formula, symmetry, case, theory, remark, result
Mg₃La/a-HfO₂ stack, -, -, ML-DFT-r2SCAN, a learned potential made the glass, work of separation W_sep without relaxation 2.3 J m⁻²
Pt(111) bonded to Ti-terminated aluminium diboride-type TiB₂(0001), -, -, ML-r2SCAN+rVV10, this method failed a lab check, work of separation 6.2 J m⁻²
tetragonal Al₂B, I4/mcm, (332) surface, ML-DFT-r2SCAN, -, WF 4.2 eV
CaMgBe2Te4, I-4, -, ML-DFT-HSE06, -, predicted bandgap 2.7 eV
a-SiO₂/a-HfO₂ heterostructure with a ternary oxide interlayer of 50 cation% Tc and 50 cation% Y, -, -, ML-DFT-r2SCAN, a learned potential made the glass; this method failed a lab check; the HfO2 is largely crystalline, V_t shift -0.30 V
monoclinic Ir₄Si₅(001)/tetragonal PbClF(001), -, -, ML-r2SCAN+rVV10 with HSE06 band edges, this method failed a lab check, Φ_Bn 0.8 eV
monoclinic Cs₃ScF₆, P2₁/c, -, ML-DFT-r2SCAN, -, r2SCAN electronic dielectric constant 2.2
P63/mmc Pr(0001) on Fm-3m ZrN(100), -, -, ML-r2SCAN+rVV10, this method failed a lab check, work of separation 2.0 J m⁻²
CrH2, I4/mmm, -, ML-DFT-r2SCAN, -, modulus of elasticity in shear 61 GPa
monoclinic Rb₂TeS₃, P2₁/c, -, ML-r2SCAN+rVV10, -, K_0 14 GPa
GeSiSe glass (atomic ratio Ge:Si:Se = 32:11:57), -, -, ML-r2SCAN+rVV10, a learned potential made the glass, modulus of elasticity in tension 22 GPa
triclinic SnGe₉, P1̄, -, ML-r2SCAN+rVV10, -, modulus of elasticity in shear 50 GPa